Machine-learning estimates, not calculations

| Formula | Theory | Remark | Ideal work of separation [J m-2] |
|---|---|---|---|
| Zn(0001)/AlF₃(10−10) | ML-estimated r²SCAN+rVV10 | this method failed a lab check: a work of adhesion's change between two substrates | 0.2 |
| Fm-3m HfO2(111) on P2/c Lu2WO6(101) | ML-estimated r²SCAN+rVV10 | - | 1.25 |
| Bi(0001) on TaC(110) (rock salt structure) | ML-estimated r²SCAN+rVV10 | this method has passed no lab check, and failed one on pairs that react | 1.51 |
| cubic ThRh₃(100)/hexagonal V₂AlC(0001) stack | ML-estimated r²SCAN+rVV10 | - | 5.66 |
| Ba(110)/B-terminated TaB₂(0001) | ML-estimated r²SCAN+rVV10 | this method has passed no lab check, and failed one on pairs that react | 2.59 |
| cubic SrTl(100)/cubic Ir(100) stack | ML-estimated r²SCAN+rVV10 | - | 3.39 |
| tetragonal Ti₂N(111)/hexagonal CdBr₂(0001) [4H polytype] stack | ML-estimated r²SCAN+rVV10 | this method failed a lab check: work of separation | 1.42 |
| tetragonal Cu₂CdSiTe₄(110)/tetragonal Cu₂ZnSiTe₄(110) stack | ML-estimated r²SCAN+rVV10 | - | 1.18 |